Predictions of a model fitted to DFT for real and hypothetical materials

When NdAg2InO4 in P-3m1 is calculated with ML-r2SCAN meta-GGA, the vibrational Helmholtz free energy at 50 K is 49 meV per atom.
When CdGaPS in R3m is calculated with ML-r2SCAN+rVV10, the vibrational Helmholtz free energy at 50 K is 39 meV per atom.
We ran ML-r2SCAN meta-GGA on Mg2Zn17 in R-3m and found that its vibrational Helmholtz free energy at 50 K is 24 meV per atom.
We ran ML-r2SCAN+U+rVV10 on NiCS5 in P1, #1 and found that its vibrational Helmholtz free energy at 50 K is 58 meV per atom.
We ran ML-r2SCAN meta-GGA on W2ULi2O10 in P312, #149 and found that its vibrational Helmholtz free energy at 50 K is 68 meV per atom.
When Hf5Si3 in I4/mcm, #140 is calculated with ML-r2SCAN meta-GGA, the vibrational Helmholtz free energy at 50 K is 35 meV per atom.
When CaCoSe2O8 in R-3, #148 is calculated with ML-r2SCAN+U, the vibrational Helmholtz free energy at 50 K is 71 meV per atom.
We ran ML-r2SCAN meta-GGA on Ca3Ti8Be3ZnHgO24 in P1 and found that its vibrational Helmholtz free energy at 50 K is 74 meV per atom.
When HgGe4N2H4Cl2 in C2/m, #12 is calculated with ML-r2SCAN+rVV10, the vibrational Helmholtz free energy at 50 K is 123 meV per atom.
We ran ML-r2SCAN meta-GGA on BiInLi2S4 in I-4, #82 and found that its vibrational Helmholtz free energy at 50 K is 38 meV per atom.
We ran ML-r2SCAN+U on Fe2Rb8O7 in P21/c, #14 and found that its vibrational Helmholtz free energy at 50 K is 36 meV per atom.
When ZrSe3 in P21/m, #11 is calculated with ML-r2SCAN+rVV10, the vibrational Helmholtz free energy at 50 K is 28 meV per atom.